These calculated values have been blurred a little, so none is exact

Formula  Symmetry  Case  Method  Remark  Result
4H-CSi  -  Mg_Si–Al_Si center  approximate HSE06  -  binding energy (positive if they attract) (Al_Si(-1) + Mg_Si(-2) → Al_Si–Mg_Si(-3)) -1.16 eV
ordered Hf0.5Zr0.5O2  #7  Y_Zr–Al_Hf center, an ordered alloy  approximate HSE06  the host may rearrange around Al_Hf–Y_Zr(0); the host may rearrange around Al_Hf(+1); the host may rearrange around Y_Zr(+1)  binding energy (positive if they attract) (Fermi level at the host's own trapped hole's level) 1.32 eV
monoclinic HfO2  -  v_O–Sr_Hf center  approximate HSE06  the host may rearrange around Sr_Hf(0)  binding energy (positive if they attract) (between neutral defects) 7.16 eV
monoclinic O2Zr  -  Sr_Zr–C_O center  approximate HSE06  -  transition level above valence band (0/-1) 3.5 eV
alpha-Al2O3  -  H_i–N_O center  approximate HSE06  -  binding energy (positive if they attract) (between neutral defects) 5.19 eV
β-Ga2O3  -  migration of the antimony interstitial, +5 charge state  approximate r2SCAN  r2SCAN's barrier changed by +0.42 eV from the smaller supercell to the larger, so it may not be converged in the cell's size; In r2SCAN a form with the displaced host atom further from the guest, or the host further rearranged, lies up to 0.7 eV below the lowest compact form; The r2SCAN search in 90 sites also met a path whose top is at only about 1.3 eV  migration barrier (along [0 0 1]) 2.09 eV
α-quartz O2Si  #154  O_i–Zr_Si center  approximate HSE06  -  transition level above valence band (+1/0) 2 eV
C-type O3Y2  -  Hf_Y–Ca_Y center  approximate HSE06  -  binding energy (positive if they attract) (Ca_Y(0) + Hf_Y(+1) → Ca_Y–Hf_Y(+1)) 0.09 eV
wurtzite GaN  -  vacancy-mediated calcium diffusion on the gallium sublattice, -4 charge state  approximate r2SCAN  The guest and the vacancy have formal charges of one sign, so they may repel, and be kept together only by the definition  migration barrier (within the (0 0 1) plane) 2.4 eV
w-AlN  -  v_Al–C_N center  approximate HSE06  C_N–v_Al(0) can rearrange into a lower defect; C_N–v_Al can rearrange into a lower defect; v_Al can rearrange into a lower defect  binding energy (positive if they attract) (between neutral defects) 2.25 eV